ZnO/Al$_{0.875}$In$_{0.125}$N interface grown on Mg$_{0.1875}$Zn$_{0.8125}$O(10$\bar{1}$0) by ML-HSE06 + spin-orbit coupling (remark: this method failed a lab check) => valence band offset E$_{v}$(ZnO) − E$_{v}$(In$_{0.125}$Al$_{0.875}$N) 0.42 eV
Ra4Nb5O15 (C2/m) by ML-r2SCAN => estimated energy band gap 0.00 eV